Estimates, from a fitted model

For each compound: ML-estimated band-gap energy [eV]; ML-estimated thermal conductivity [W/(m K)]; ML-estimated heat of formation [eV/at.]
Ca0.2Pb0.8F2: 5.7 0.89 -2.71
Ga0.41In0.59P: 1.8 14.2 -0.42
BaNd4O15Ti4: 3.7 1.47 -3.58
GaKS2: 3.7 2.77 -1.26
Ga2GeNa2Se6: 2.6 1.00 -0.83
Cs0.1AlAg0.9O2: 3.2 5.1 -2.25
BaMo2O9Se: 3.1 1.45 -2.04
Na0.99Li0.01GaGe3Se8: 2.4 0.75 -0.56
Ir2O6Ta: 1.2 13.9 -1.62
Ge2MnOS6Y2: 2.4 1.56 -1.54
FeTe0.98Se0.02: 0.56 3.23 -0.13
LiCdAs: 0.60 4.37 -0.55
KSm0.2Er0.8SiS4: 3.4 1.18 -1.64
Cu2K2Se4Sn: 1.4 0.85 -0.75
RbSmW2O8: 4.2 2.46 -2.70
TlB0.9Ga0.1S3: 2.3 0.85 -0.44